# Approximate values from a learned model

At the ML-DFT-r2SCAN level, Au$_2$Ca$_3$Cu$_2$Sn$_4$ in Immm shows a plasma frequency of 4.12 eV.